Surrogate-model predictions

SnS(100)/Si₂N₂O(110)
functional: surrogate r2SCAN+rVV10
interfacial work of separation: 0.8 J m⁻²

NiSi₂(111)/HfSi(001)
functional: surrogate r2SCAN+rVV10
interfacial work of separation: 2.9 J m⁻²

Fe₃Si(110)/YZn(110)
functional: surrogate r2SCAN+rVV10
interfacial work of separation: 2.9 J m⁻²

Rh(111) on WSi2(101) (molybdenum disilicide structure)
functional: surrogate r2SCAN+rVV10
remark: this method has passed no lab check, and failed one on pairs that react
interfacial work of separation: 4.7 J m⁻²